TlNi2F5 (Cmcm, orthorhombic)
functional: ML-DFT-r2SCAN
distance to the next conduction band: 0.1 eV

Lu2VO4(AsO4) (I-4m2, tetragonal)
functional: ML-DFT-r2SCAN
largest longitudinal g: 6 mV m/N

Ba2Ca3MgCu7Ir9 (P-4m2)
functional: ML-DFT-r2SCAN
resistivity times mean free path along best axis: 17 ×10⁻¹⁶ Ω m²

ZnCdF4 (Cmmm, orthorhombic)
functional: ML-r²SCAN+U
vibrational free energy (600 K): -112 meV/atom

La2Zn5In (Immm, orthorhombic)
functional: ML-DFT-r2SCAN
interband ε2 (0.5 eV): 72

Cs3Y7CoBi2Cl21 (P3m1, trigonal)
functional: ML-r²SCAN+rVV10
hole density of states mass: 7 m_e

Sr3Si2Sn2O10 (P6_3/mmc, hexagonal)
functional: ML-DFT-r2SCAN
strongest infrared line's intensity: 3468 km/mol

Mn3Cr4P6O24 (P-1)
functional: ML-r²SCAN+U
universal anisotropy index: 0.5

Co3Sr2 (R-3m, rhombohedral)
functional: ML-DFT-r2SCAN
Poisson ratio: 0.30

Ca2MnIr3 (R-3m, rhombohedral)
functional: ML-DFT-r2SCAN
spin polarisation of current: 5 %

Ra5Cr5O14 (C2/m, monoclinic)
functional: ML-r²SCAN+U shifted to the HSE06 gap
onset of direct absorption at 10 per μm: 2.5 eV

La3MoO2 (P-3m1, trigonal)
functional: ML-DFT-r2SCAN
reflectance (550 nm): 49 %

SrMg2N2 (0001) [P-3m1]/SrV2O6 (001) [Pnma]
functional: ML-r²SCAN+rVV10 with HSE06 band edges
conduction offset (film less substrate): 1.5 eV

K4VP2S9 (Pna21)
functional: ML-r²SCAN+rVV10
distance to the next conduction band: 0.0 eV

ScNiPtSn (F-43m)
functional: ML-DFT-r2SCAN
reflectance (550 nm): 46 %

Nb4Pd (C2/m, monoclinic)
functional: ML-DFT-r2SCAN
lowest plasmon: 11 eV

Dy2MnGe2 (P4/mbm, tetragonal)
functional: ML-DFT-PBEsol
density: 8.8 g/cm³

Sc5Gd3O12 (I212121)
functional: ML-DFT-r2SCAN
hole Frohlich coupling: 5

VAu5BeSb3 (Fmmm)
functional: ML-r²SCAN+rVV10
plasmonic quality −ε1/ε2 at 633 nm: 0.3

Ge2SbIrPt4Rh3 (C2, monoclinic)
functional: ML-DFT-r2SCAN
absorption of a small sphere in water (400 to 700 nm): 13 μm²/μm³

Ti4SeSi4 (C2/m, monoclinic)
functional: ML-DFT-r2SCAN
interband ε2 (5 eV): 13

Sc5ZnGa (P4/mmm, tetragonal)
functional: ML-DFT-r2SCAN
interband ε2 (0.75 eV): 39

Ca2La2ZnTeW2 (P4mm, tetragonal)
functional: ML-DFT-r2SCAN
highest plasma frequency: 2.7 eV

CaBiSi (P63/mmc)
functional: ML-DFT-r2SCAN
predicted band gap with spin-orbit coupling: 0.0 eV